Calculated results with some random noise added

{"formula": "baddeleyite-type HfO2", "case": "first-neighbour pair formed by a single N interstitial and the H interstitial", "xc": "approximate HSE06", "remark": "H_i–N_i(-2) can rearrange into a lower defect; the host may rearrange around H_i–N_i(-2); H_i–N_i can rearrange into a lower defect", "0/-2 ionization level above the VBM [eV]": 2.95}